{"formula": "CsPaTeO₆", "sg": "No. 74", "xc": "ML-r²SCAN", "remark": "without LO-TO splitting", "top zone-centre optical mode [cm-1]": 831}
{"formula": "K₂HfO₃", "sg": "No. 2", "xc": "ML-r²SCAN", "remark": "without LO-TO splitting", "top zone-centre optical mode [cm-1]": 731}
{"formula": "Zr3Ta2C5", "sg": "R-3m", "xc": "ML-r²SCAN", "remark": "without LO-TO splitting", "top zone-centre optical mode [cm-1]": 684}
{"formula": "Ti₅Ga₂GeTe₃S", "sg": "No. 150", "xc": "ML-r²SCAN", "remark": "without LO-TO splitting", "top zone-centre optical mode [cm-1]": 366}
{"formula": "Ag₂Ca₃Br₈", "sg": "No. 166", "xc": "ML-HSE", "remark": "without LO-TO splitting", "top zone-centre optical mode [cm-1]": 224}
{"formula": "KLiSO₄", "sg": "No. 173", "xc": "ML-r²SCAN", "remark": "without LO-TO splitting", "top zone-centre optical mode [cm-1]": 1198}
{"formula": "YZn₂TaO₆", "sg": "No. 7", "xc": "ML-r²SCAN", "remark": "without LO-TO splitting", "top zone-centre optical mode [cm-1]": 779}
{"formula": "NdFe3(BO3)4", "sg": "C2221", "xc": "ML-r2SCAN+U", "remark": "without LO-TO splitting", "top zone-centre optical mode [cm-1]": 1366}
{"formula": "LiCoS₂", "sg": "No. 166", "xc": "ML-r²SCAN", "remark": "without LO-TO splitting", "top zone-centre optical mode [cm-1]": 384}
{"formula": "La₁₂AgRu₄Pt₃", "sg": "No. 149", "xc": "ML-r²SCAN", "remark": "without LO-TO splitting", "top zone-centre optical mode [cm-1]": 153}
{"formula": "Cu₂ZnGeTeSe₃", "sg": "No. 1", "xc": "ML-r²SCAN", "remark": "without LO-TO splitting", "top zone-centre optical mode [cm-1]": 250}
{"formula": "Mg₂CdS₃", "sg": "No. 43", "xc": "ML-r2SCAN+rVV10", "remark": "without LO-TO splitting", "top zone-centre optical mode [cm-1]": 367}
{"formula": "Na3Ir(CN)3", "sg": "P63/m", "xc": "ML-r²SCAN", "remark": "without LO-TO splitting", "top zone-centre optical mode [cm-1]": 2190}
{"formula": "Na5Gd4Si4O16F", "sg": "I-4", "xc": "ML-r²SCAN", "remark": "without LO-TO splitting", "top zone-centre optical mode [cm-1]": 986}
{"formula": "C8H12Cl4", "sg": "P21/c", "xc": "ML-r2SCAN+rVV10", "remark": "without LO-TO splitting", "top zone-centre optical mode [cm-1]": 3176}
{"formula": "K₂Ti₆O₁₃", "sg": "No. 12", "xc": "ML-r2SCANh", "remark": "without LO-TO splitting", "top zone-centre optical mode [cm-1]": 929}